Approximate values: calculated results with some random noise added.

Our approximate r2SCAN+rVV10 with HSE06 band edges estimate of the band offset VBM(In2Ge2O7) − VBM(Mg4Ta2O9) for the monoclinic In2Ge2O7(010)/trigonal Mg4Ta2O9(0001) interface is about -0.18 eV.
Approximate r2SCAN+rVV10 with HSE06 band edges band offset VBM(Cu2SnS3) − VBM(Ca2Nb2O7) for the monoclinic Cu2SnS3(010)/cubic Ca2Nb2O7(110) interface: 1.08 eV.
For the rhombohedral RbHoO2(10-14)/tetragonal CaZnF4(112) interface (remark: 4f levels left out), we find the approximate r2SCAN+rVV10 with HSE06 band edges band offset VBM(RbHoO2) − VBM(CaZnF4) to be 3.03 eV.
In approximate r2SCAN+rVV10 with HSE06 band edges, the band offset VBM(MgSiN2) − VBM(PbZrO3) associated with the orthorhombic MgSiN2(100)/orthorhombic PbZrO3(100) interface is about -0.6 eV.
